Estimates, from a fitted model

For each compound: ML-estimated effective mass of electrons [m_e]; ML-estimated Debye temperature [kelvin]; ML-estimated coefficient of linear thermal expansion [ppm/K]; ML-estimated atomic volume [Å³]; ML-estimated Young modulus [gigapascals]
Hg0.57Sn0.43Se, 0.261 144 18 26.8 37.0
MoS₂Br₁₂, 2.35 122 33 31.5 14.6
Sr₃Mn₆GaAs₇, 0.85 261 15 22.4 74
KLa₂Cl₇, 16.0 229 26 27.5 35.3
Cd₁.₄₅Sc₀.₀₅₅In₁.₀₄₅Sn₀.₄₅O₄, 0.203 367 9 12.85 141
SrLi₄CdSnP₄, 0.373 367 16 19.70 85
Li₂Si₂Zn₃, 0.395 424 18 15.94 101
Nb₂ZnCd₄O₁₀, 0.60 371 10 12.31 136
Tl₃SbTe₃, 0.250 101 23 33.4 18.0
Ir₀.₆₃₆₅Rh₀.₀₃₃₅S₂, 1.09 387 8 16.56 196
InGaCo₂O₅, 0.319 450 9 11.32 162
hexagonal Al₀.₈Ga₀.₂N (#186), 0.332 846 4.1 10.63 304